Estimated by a model fitted to DFT

ML-predicted HSE06 run on germanium, substitutional Fe on the Ge site adjacent to one Zn atom in place of a host Ge atom finished: neutral complex dissociation energy = 0.39 eV
estimated HSE06 run on sinoite (Si2N2O), C on O's site next to Re on Si's site (remark: shallow levels aren't counted) finished: transition level above valence band (-1/-2) = 5.3 eV
surrogate HSE06 run on sapphire (Al2O3), C occupying one O site next to the Li-on-Al substitution (remark: shallow levels aren't counted) finished: transition level above valence band (+4/+3) = 1.74 eV
surrogate HSE06 run on polar orthorhombic HfO2, Y substituting for Hf and a vacancy on the Hf sublattice on neighbouring sites finished: fixed-charge binding energy (q = -1) = 0.37 eV